Machine-learning estimates, not calculations

A defect pair of a La substitutional on Hf and a Ba substitutional on Hf in m-hafnium oxide was studied in ML-estimated DFT-HSE06 (remark: shallow levels aren't counted), where its transition level above valence band (+1/0) equals 0.48 eV.